Estimates for ideal, clean interfaces

estimated r2SCAN+rVV10 gives R-3m Ti8C5(01-12) on P42/mnm CrO2(100) a work of separation of 4.05 J/m². estimated r2SCAN+rVV10 predicts that the tetragonal CrO2(110)/fcc Ni(110) interface has a work of separation of 1.8 J/m². estimated r2SCAN+rVV10 gives the tetragonal Ni2B(211)/rutile IrO2(101) interface a work of separation of 2.93 J/m². estimated r2SCAN+rVV10 gives Au(001) on B-ended MgB2(10−14) (aluminium diboride structure) (remark: this method has passed no lab check, and failed one on pairs that react) a work of separation of 2.45 J/m². estimated r2SCAN+rVV10 gives Pm-3n Mo3Si(111) on P-3m1 Sb2Te(0001) a work of separation of 2.66 J/m². estimated r2SCAN+rVV10 predicts that the cubic GeTe(100)/trigonal CaCd2As2(10-11) interface has a work of separation of 0.58 J/m². estimated r2SCAN+rVV10 gives the L12 NbRh3(100)/tetragonal Ba2SnO4(001) interface (remark: this method failed a lab check: work of separation) a work of separation of 1.26 J/m². estimated r2SCAN+rVV10 predicts that I4/mcm Zr2Si(001) on C2/m Y2Si2O7(110) (remark: this method failed a lab check: work of separation) has a work of separation of 1.67 J/m². estimated r2SCAN+rVV10 gives P63/mmc Ti2InN(10-10) on P42/mnm IrO2(100) a work of separation of 4.01 J/m². estimated r2SCAN+rVV10 gives the α-Pt2Si(101)/hexagonal MgTe(11-20) interface (remark: this method failed a lab check: work of separation) a work of separation of 1.08 J/m². estimated r2SCAN+rVV10 gives the cubic TiC(100)/tetragonal HfH2(112) interface a work of separation of 2.53 J/m². estimated r2SCAN+rVV10 gives Im-3m Cr(100) on I-43m Li3NbO4(100) (remark: this method failed a lab check: work of separation) a work of separation of 2.19 J/m².